ML-r2SCAN+rVV10 predicts that cubic aluminum arsenide (100) on a cubic iridium(100) substrate (remark: this method failed a lab check) has an ideal work of separation (W_sep) of 4.16 J/m^2. ML-r2SCAN+rVV10 predicts that cubic aluminum arsenide (110) on a monoclinic zinc metasilicate (110) substrate (remark: this method failed a lab check) has an ideal work of separation (W_sep) of 1.12 J/m^2. ML-r2SCAN+rVV10 predicts that orthorhombic Te2SO7(110) on a trigonal zirconium disulfide (0001) substrate (remark: this method failed a lab check) has an ideal work of separation (W_sep) of 0.15 J/m^2. ML-r2SCAN+rVV10 gives hexagonal BaAg5(10-10) on a face-centered cubic aluminum(100) substrate, fit 4 (remark: this method failed a lab check) an ideal work of separation (W_sep) of 1.75 J/m^2.